Provenance: each value below was estimated by a machine-learned model emulating the named method, and none was calculated or measured. Some random noise has been added.

Estimated r2SCAN predicts the solute segregation energy (energy with the dopant at its preferred interface site less that with it in the semiconductor) for one C atom in place of a host Si atom at the boundary between Si(111) and a film of NbO (remark: an idealized interface) to be about -0.85 eV.
The estimated r2SCAN+rVV10 functional places the relaxed work of separation (cost per unit area of detaching the film, with the impurity on the more favourable face) for the Al(001)-on-Ti-ended aluminium diboride-type TiB2(0001) interface carrying 2.1e14 atoms/cm² of O (remark: this method has passed no lab check, and failed one on pairs that react) at 3.3 J/m2.
The estimated r2SCAN number for the work of separation after relaxation of NiAl(110) in contact with ε-TaN-type TaN(11-20) across an interface containing 13.4 atoms/nm² of Cl (remark: not checked against measurements) is 1.0 J/m2.
[estimated r2SCAN] The segregation energy per atom (most stable interface position minus a position inside the semiconductor) for the Ag interstitial sitting between the NiB film and the Si(001) surface (remark: an idealized interface) is -2.2 eV.
In estimated r2SCAN, the bulk-to-interface segregation energy associated with In on a host lattice site at an interface site in the Pt (fcc)/Ge(001) stack (remark: an idealized interface) is -0.9 eV.
As for W(110) on WO2(111) (tugarinovite structure) with 1.3e15 atoms/cm² of P where the two meet (remark: not checked against measurements), the relaxed interfacial work of separation with estimated r2SCAN comes out at about 0.26 J/m².
Going by estimated r2SCAN, the interface segregation energy for an interface between Sn and Ge(001) containing Ga on the Ge sublattice (remark: an idealized interface) should be -0.30 eV.
In the case of the Al3Sc(111)/TaSi2(0001) (C40 structure) junction incorporating F at 2/3 monolayer coverage (remark: this method has passed no lab check, and failed one on pairs that react), the work of adhesion (energy per area to part the interface into relaxed surfaces, leaving the impurity where the energy is lower) from estimated r2SCAN+rVV10 is 1.0 J/m2.
For As on a host lattice site at the junction of amorphous Ti0.8B0.2O1.63N0.18 and SiGe(001) (remark: an idealized interface; a learned potential made the glass), we find the estimated r2SCAN dopant segregation energy (positive if the dopant prefers the semiconductor interior to every interface site) to be about -0.5 eV.
The estimated HSE06 value of the pair binding energy (energy of the isolated neutral defects minus that of the neutral pair) for the V_Hf defect immediately neighbouring one Ni atom in an interstitial position in hafnon, HfSiO4 is about 10.65 eV.
The estimated HSE06 result for the pair binding energy of a single Li atom replacing In directly beside a vacancy on the P sublattice in zinc-blende InP (remark: all defects neutral) is 2.69 eV.
Property: energy of segregation (dopant at the optimal interface site minus dopant in the semiconductor); system: Sb on a host lattice site placed at the ZrSi2-on-SiGe(110) interface (remark: an idealized interface); estimated r2SCAN value: -1.3 eV.
For Fe(110) on Al-ended LiAlO2(101) (γ-LiAlO2 structure) with N at 0.43 monolayer coverage between them (remark: not checked against measurements), the relaxed work of separation (impurity left on the energetically preferred surface) at the estimated r2SCAN level of theory is 1.1 J/m2.
The short answer is that the estimated HSE06 pairing energy (isolated neutral defects minus neutral pair, positive if bound) for the first-neighbour pair formed by the Au_Ga substitutional defect and a single vanadium atom replacing Ga in crystalline InGaZnO4, with Ga and Zn ordered in rows is about 2.9 eV.
